Learned estimates of DFT results (not simulated directly).

| Crystal | Symmetry | Theory | Static dielectric constant κ |
|---|---|---|---|
| Ca2DyTaO6 | P21/c | ML-r²SCANh | 30.6 |
| GaAsO4 | P3_121 | ML-r²SCANh | 5.89 |
| RbKPdCl4 | Pmmm | ML-r²SCAN and r²SCAN+rVV10 | 4.97 |
| Sm3Dy3B2Se6O6 | P2_1/c | ML-r2SCAN | 16.0 |
| Be3Hg4Te6Se | P-43m | ML-r²SCAN and r²SCAN+rVV10 | 15.4 |
| Li4CdO3 | Cc | ML-r2SCAN | 9.7 |
| GdPOS3 | P1 | ML-r2SCAN | 10.1 |
| Li3AlGeO5 | Pna2_1 | ML-r2SCAN | 6.11 |
| PdGa2O4 | I-42d | ML-r²SCAN0 | 7.4 |
| La2W3O12 | Pbcn | ML-r2SCAN | 6.28 |
| LaMg2NbN4 | P2/c | ML-r2SCAN | 31.7 |
| Nb2GeTeO9 | C2 | ML-HSE06 | 28.2 |
| NaB3O5 | Pna21 | ML-r2SCAN | 5.43 |
| NaLi2Y3Mo9O24 | P-31m | ML-r²SCAN+U and HSE06 | 15.1 |
| Zn3MoSe3O15 | Cmcm | ML-r²SCAN+U and HSE06 | 9.9 |
| LiGaSe2 | I4/mcm | ML-r²SCAN+rVV10 | 13.0 |
| Lu2Si2O7 | Fd-3m | ML-r2SCAN | 17.8 |
| LiLuTe2 | P2/m | ML-HSEsol | 16.2 |
| K2Mn(SO4)2·2H2O | P-1 | ML-r²SCAN+U and HSE06 | 6.37 |
| LiCa4GaAs4 | Cm | ML-r²SCANh | 17.1 |
| KMnBr3 | P6_3cm | ML-r²SCAN+U+rVV10 and HSE06 | 8.0 |
| LiAsO3 | R3m | ML-r2SCAN | 12.1 |
| Cs2Ra2O3 | Pnma | ML-r²SCAN and r²SCAN+rVV10 | 14.9 |
| Rb2BaGeTe4 | P2_13 | ML-r²SCAN and r²SCAN+rVV10 | 9.6 |